Q: What does ML-r²SCAN give for Zr10Ta3Zn8Tc3 in R3m?
A: The width of the hyperbolic region is 0.000 eV.

Q: What does ML-r²SCAN give for Ti2HfSr3O9 in P-3m1, #164?
A: The splitting between the lowest and second-lowest conduction bands is 0.00 eV.

Q: What does ML-r2SCAN shifted to the HSE06 gap give for SrTa2O3(PO4)2 in C2/c?
A: The η_max of an ideal 0.5 μm thick solar cell (direct transitions only) is 0.0 %.

Task: estimate the ML-r2SCAN + SOC result for Mg2AuAlS4 in I-42m.
Answer: r2SCAN+SOC band gap 2.17 eV

Task: estimate the ML-r²SCAN result for Sn2PdIn in P-3m1, #164.
Answer: electronic density of states N(EF) with SO coupling 0.366 per eV per atom

Q: What does ML-r2SCAN+U give for V2ZrBa3O9 in C2, #5?
A: The single-crystal elastic constant C11 is 275 GPa.

Q: What does ML-r²SCAN give for Ag3LaSr2 in Cmmm, #65?
A: The mean ε2 over 800–2500 nm (interband only, no Drude term) is 25.7.

Task: estimate the ML-r²SCAN result for Ag3La3Te4S2O24 in P1, #1.
Answer: hole DOS mass mdh 9.0 m0